ML-r2SCAN gives orthorhombic La2CuGa3Ti4 in Pmmn a modulus of rigidity of 40.5 GPa. ML-r2SCAN+rVV10 predicts that triclinic Tl14H20O6 in P-1 has an average electron effective mass of 0.50 m_0.